Ir(111) on LaInO3(001) (orthorhombic perovskite structure)
functional: ML-r2SCAN+rVV10
remark: this method failed a lab check
work of adhesion (capped at twice the metal surface energy): 1.89 J/m2

Al1 In1 N4 Zn3 [Pnma, no. 62]
functional: ML-r2SCAN
conduction-band effective mass along c: 0.151 m₀

F1 Ho4 K5 O16 Si4 [I-4, no. 82], temp. 300 K
functional: ML-r2SCAN
cutoff frequency for 90% of the phonon heat transport: 148 cm^-1

Rb3Tl3MnI8 [R-3m]
functional: ML-r2SCAN+U+rVV10 shifted to the HSE06 gap
birefringence in the long-wavelength limit: 0.034

As3 Cr1 O9 [P-6c2, no. 188]
functional: ML-r2SCAN+U
μ_0M: 0.002 T

Ga1 Ir1 O6 Pd1 [P42nm, no. 102]
functional: ML-r2SCAN
E(VB) − E(VB−1) in the spin channel of the valence-band maximum: 0.006 eV

Bi2 Nb1 Sc4 [I4/mcm, no. 140]
functional: ML-r2SCAN
electronic DOS g(E_F): 0.60 per eV per atom

TaRh3Ge3 [P1]
functional: ML-r2SCAN
free-carrier plasma energy without interband screening: 2.00 eV

Lu12H13C4NO5 [P-1]
functional: ML-r2SCAN+rVV10 shifted to the HSE06 gap
constringence: 12.3

α-GaGeTe
functional: ML-r2SCAN+rVV10 and r2SCAN
mean energy of the longitudinal polar phonons: 24.2 meV

Al4 Bi1 Ge2 Te3 Th4 [Cmmm, no. 65]
functional: ML-r2SCAN+rVV10
minimum plasma energy ħω_p: 1.12 eV

BiSnSbO6 [P-31c]
functional: ML-r2SCAN
r²SCAN bandgap excluding SOC: 2.73 eV

Ca2InGa4Ir2Au6 [Immm]
functional: ML-r2SCAN
reflectance at 650 nm: 63.6 %

As1 Ba2 In1 S2 [C2, no. 5]
functional: ML-r2SCAN+rVV10 and r2SCAN
m_pol (holes): 1.06 m₀

Sr8Y6OF32 [R-3]
functional: ML-HSE06
predicted E_g^SOC: 7.95 eV

B3 In1 Ta1 [Cmcm, no. 63]
functional: ML-r2SCAN
remark: probably metallic, and in good metals electrons carry most of the heat
κ_L,min: 1.36 W/mK